## SrSnO<sub>3</sub>/Ba<sub>0.5</sub>Sr<sub>0.5</sub>Hf<sub>0.75</sub>Ti<sub>0.25</sub>O<sub>3</sub> grown on SrSn<sub>0.5</sub>Ti<sub>0.5</sub>O<sub>3</sub>(001)
an ML model of a dielectric-dependent hybrid + SOC results
remark: this method failed a lab check
conduction band step from SrSnO<sub>3</sub> to Ba<sub>0.5</sub>Sr<sub>0.5</sub>Hf<sub>0.75</sub>Ti<sub>0.25</sub>O<sub>3</sub>: 0.59 eV

## Al<sub>3</sub>Cr electrode on HfO<sub>2</sub>
ML-DFT (r2SCAN) results
remark: a learned potential made the glass
work per unit area to separate the interface without relaxation: 1.81 J m-2

## In0.75Ga0.25As0.8125P0.1875/In0.5Ga0.5As0.5625Sb0.4375 on InAs(001)
ML-HSE06 + SOC results
remark: this method failed a lab check
valence band step from In<sub>0.5</sub>Ga<sub>0.5</sub>As<sub>0.5625</sub>Sb<sub>0.4375</sub> to In<sub>0.75</sub>Ga<sub>0.25</sub>As<sub>0.8125</sub>P<sub>0.1875</sub>: -0.28 eV

## orthorhombic Ca6 Si2 Zn1 (Immm)
ML-DFT (r2SCAN) results
ħω_p: 1.83 eV

## MgScAlO4 (R3m)
ML-hybrid DFT (HSE06) results
remark: without LO-TO splitting
highest-frequency Γ mode without LO–TO splitting: 751 1/cm

## monoclinic Ba1 O8 Te1 V2 (P2<sub>1</sub>/c), W<sub>V</sub>
ML-r2SCAN with HSE06 band edges results
remark: further charges may be stable
charge-state transition level (+1/0) referenced to the VBM: 2.46 eV

## Sr3TaTe5 (P21/m)
ML-DFT (r2SCAN) results
estimated energy band gap: 0.00 eV

## film of NiSi on AlSb(001)
ML-r2SCAN with HSE06 band edges results
remark: this method failed a lab check
electron barrier height: 0.93 eV

## monoclinic Li1 P2 Se6 V1 (C2)
ML-r2SCAN+rVV10 results
effective hole mass: 2.02 m0

## triclinic Cs2 In2 O16 Ti6 (P-1)
ML-DFT (r2SCAN) results
remark: without LO-TO splitting
highest-frequency Γ mode without LO–TO splitting: 826 1/cm

## Zr2ON2 (Pm)
ML-r2SCAN+rVV10 results
effective mass of electrons: 0.71 m0

## AuSb2 (Pa-3), Au and Sb on each other's sites, charge: 0
ML-DFT (r2SCAN) results
energy cost of swapping two nearby atoms: 1.60 eV

## PdGaSi (F-43m)
ML-DFT (r2SCAN) results
ħω_p: 7.67 eV

## SrTaTi4CrPb2O15 (Imm2), O vacancy, in the growth that favours it most
ML-r2SCAN with HSE06 band edges results
remark: further charges may be stable
formation energy (E<sub>F</sub> = E<sub>g</sub>/2): 0.42 eV

## film of TaRu on α-Ga<sub>2</sub>O<sub>3</sub>(0001)
ML-r2SCAN with HSE06 band edges results
remark: this method failed a lab check
electron barrier height: 0.43 eV

## InAs/In<sub>0.5</sub>Al<sub>0.5</sub>As<sub>0.5625</sub>Sb<sub>0.4375</sub> grown on GaAs(001)
ML-HSE06 + SOC results
remark: this method failed a lab check
valence band step from In<sub>0.5</sub>Al<sub>0.5</sub>As<sub>0.5625</sub>Sb<sub>0.4375</sub> to InAs: -0.21 eV

## monoclinic Hg1 Mg1 O12 Si4 Ti1 W1 (P2<sub>1</sub>)
ML-hybrid DFT (HSE06) results
electronic part of the relative permittivity (ε<sub>el</sub>): 3.50

## Pnma PtGe(001) on Pm-3m VTc(100)
ML-r2SCAN+rVV10 results
remark: this method failed a lab check
interfacial work of separation: 3.88 J m-2

## LaGa2 on SiGe(110)
ML-r2SCAN with HSE06 band edges results
remark: this method failed a lab check
electron barrier height: 0.63 eV

## hexagonal Ag1 Dy1 Mg1 (P-62m)
ML-DFT-PBEsol results
electron-phonon resistivity at 300 K: 40.6 micro-ohm cm

## film of Co on CdS(0001)
ML-DFT (r2SCAN) results
interfacial energy per unit area (γ<sub>int</sub>): 1.61 J m-2

## tetragonal Bi2 Cl1 Eu1 O4 (P4/mmm)
ML-r2SCAN and HSE06 results
total (electronic + ionic) dielectric constant: 23.7

## cubic Fe1 Te2 (Pa-3)
ML-DFT (r2SCAN) results
electron-phonon resistivity at 300 K: 74 micro-ohm cm

## triclinic As2 O1 S2 (P-1)
ML-G0W0 with spin-orbit coupling results
estimated energy band gap: 2.58 eV

## amorphous GeAsSeS (atomic ratio Ge:As:Se:S = 9:39:30:22)
an ML model of a learned potential results
density ρ: 3.76 g/cm^3

## amorphous WBaNi (atomic ratio W:Ba:Ni = 75:18:7)
ML-DFT (r2SCAN) results
remark: a learned potential made the glass
density ρ: 12.44 g/cm^3

## Ba6Y2Ga4O15 (Cc)
ML-DFT (r2SCAN) results
estimated energy band gap: 4.31 eV

## hexagonal As2 Co1 Ti2 (P6<sub>3</sub>/mmc)
ML-DFT (r2SCAN) results
G: 68 GPa

## Na5InS4 (P21/m)
ML-DFT (r2SCAN) results
isotopically pure average lattice thermal conductivity at room temperature (r2SCAN, BTE): 0.88 W/mK

## Sr3MgZn2Si3 (Pnma)
ML-GW (G0W0@r2SCAN) results
estimated energy band gap: 0.41 eV

## cubic Be1 H1 Ni3 (Pm-3m)
ML-DFT (r2SCAN) results
estimated energy band gap: 0.00 eV

## ZnTe/Al<sub>0.625</sub>Ga<sub>0.375</sub>Sb grown on ZnTe(001)
ML-HSE06 + SOC results
remark: this method failed a lab check
valence band step from Al<sub>0.625</sub>Ga<sub>0.375</sub>Sb to ZnTe: -0.54 eV